Estimates for ideal, clean interfaces

ML-estimated r²SCAN+rVV10 predicts that a WC-type MoP(10-11)/hexagonal ZnO(0001)A stack (remark: this method failed a lab check: work of separation) has an ideal work of separation of 2.26 J/m².
ML-estimated r²SCAN+rVV10 predicts that a hexagonal LaCu2(10-10)/tetragonal NbTe4(100) stack has an ideal work of separation of 2.06 J/m².
ML-estimated r²SCAN+rVV10 gives a monoclinic Ir4Si5(100)/β-PbF2(111) stack (remark: this method failed a lab check: work of separation) an ideal work of separation of 0.95 J/m².
ML-estimated r²SCAN+rVV10 gives a cubic TbHg(100)/CsCl-type YbIn(100) stack an ideal work of separation of 2.84 J/m².
ML-estimated r²SCAN+rVV10 gives a MAX-phase Ti2GaN(0001)/hexagonal WS2(0001) stack (remark: this method failed a lab check: work of separation) an ideal work of separation of 1.77 J/m².
ML-estimated r²SCAN+rVV10 gives a hexagonal Sc5Si3(10-10)/orthorhombic Fe3Al2Si4(010) stack an ideal work of separation of 3.2 J/m².
ML-estimated r²SCAN+rVV10 gives Au(111) on IrO2(100) (rutile structure) (remark: this method has passed no lab check, and failed one on pairs that react) an ideal work of separation of 1.6 J/m².
ML-estimated r²SCAN+rVV10 predicts that a B2 ErMg(110)/orthorhombic ScAlN2(100) [wurtzite (11-20)] stack (remark: this method failed a lab check: work of separation) has an ideal work of separation of 2.2 J/m².
ML-estimated r²SCAN+rVV10 gives an α2-Ti3Al(10-10)/CrB-type TaB(010) stack an ideal work of separation of 4.92 J/m².
ML-estimated r²SCAN+rVV10 gives an AlB2-type ThNi2(10-11)/bcc Li(100) stack an ideal work of separation of 1.48 J/m².
ML-estimated r²SCAN+rVV10 predicts that a trigonal IrGe4(10-10)/tetragonal NbAs(101) stack has an ideal work of separation of 2.32 J/m².
ML-estimated r²SCAN+rVV10 gives I41/amd CaCrO4(100) on I41/amd ThSiO4(100) an ideal work of separation of 1.5 J/m².
ML-estimated r²SCAN+rVV10 predicts that a cubic RbAu(110)/tetragonal Ba2CaWO6(101) stack has an ideal work of separation of 1 J/m².
ML-estimated r²SCAN+rVV10 predicts that an orthorhombic Y3Ge5(010)/orthorhombic BaPdS2(010) stack (remark: this method failed a lab check: work of separation) has an ideal work of separation of 1.3 J/m².
ML-estimated r²SCAN+rVV10 predicts that P42/mnm TaO2(110) on P213 PdGa(100) has an ideal work of separation of 1.17 J/m².
ML-estimated r²SCAN+rVV10 gives Tl(0001) on LaOCl(001) (matlockite structure) (remark: this method failed a lab check: a work of adhesion's change between two substrates) an ideal work of separation of 0.34 J/m².